ML estimates for known or invented materials.

Ba5Zn2B (I4/mcm) by ML-r2SCAN → r.m.s. Fermi speed 2.23 ×10⁵ m/s
Mg6NiAg2 (P-62m, #189) by ML-r2SCAN → r.m.s. Fermi speed 8.1 ×10⁵ m/s
LaHf2Ir3 (P4/mmm, #123) by ML-r2SCAN → r.m.s. Fermi speed 4.83 ×10⁵ m/s
CaYCuAu (Amm2) by ML-r2SCAN → r.m.s. Fermi speed 4.60 ×10⁵ m/s
SrAg4Si2 (Cmmm, #65) by ML-r2SCAN → r.m.s. Fermi speed 8.9 ×10⁵ m/s
NbPt (Pmmm, #47) by ML-r2SCAN → r.m.s. Fermi speed 6.58 ×10⁵ m/s
TiNi6Ge (P4/mmm, #123) by ML-r2SCAN → r.m.s. Fermi speed 2.84 ×10⁵ m/s
Na4AuTl (Fmmm, #69) by ML-r2SCAN → r.m.s. Fermi speed 6.93 ×10⁵ m/s
Y5ZnAg2 (Pbam, #55) by ML-r2SCAN → r.m.s. Fermi speed 2.12 ×10⁵ m/s
CaIr2GaAs (P4/nmm) by ML-r2SCAN → r.m.s. Fermi speed 5.30 ×10⁵ m/s
PdTi2S4 (C2/m, #12) by ML-r2SCAN → r.m.s. Fermi speed 3.12 ×10⁵ m/s
Pt6ZnGa8 (R-3) by ML-r2SCAN → r.m.s. Fermi speed 8.7 ×10⁵ m/s
CuZn2Sn (Cm) by ML-r2SCAN → r.m.s. Fermi speed 11.3 ×10⁵ m/s
PtFe4Sn (F-43m, #216) by ML-r2SCAN → r.m.s. Fermi speed 4.13 ×10⁵ m/s
Ca2Ni4SnGe3 (P-4m2, #115) by ML-r2SCAN → r.m.s. Fermi speed 5.28 ×10⁵ m/s
VAgAl2 (P4mm, #99) by ML-r2SCAN → r.m.s. Fermi speed 4.44 ×10⁵ m/s
NiPt3H2 (R-3m, #166) by ML-r2SCAN → r.m.s. Fermi speed 4.86 ×10⁵ m/s
Y8Hf2Zr2Ru3 (P4/mmm, #123) by ML-r2SCAN → r.m.s. Fermi speed 2.73 ×10⁵ m/s
Sc6Zn5Ge (Immm, #71) by ML-r2SCAN → r.m.s. Fermi speed 2.92 ×10⁵ m/s
Y5Au2Sb (I4/mcm, #140) by ML-r2SCAN → r.m.s. Fermi speed 2.37 ×10⁵ m/s
RuCu2Sn5 (I4/mmm, #139) by ML-r2SCAN → r.m.s. Fermi speed 7.02 ×10⁵ m/s
Ta5Fe3Mo2Pt2 (Pmc21) by ML-r2SCAN → r.m.s. Fermi speed 2.16 ×10⁵ m/s
MnCo2ClC (P4/mmm) by ML-r2SCAN → r.m.s. Fermi speed 2.76 ×10⁵ m/s
SrRhV4 (I4/mcm) by ML-r2SCAN → r.m.s. Fermi speed 1.96 ×10⁵ m/s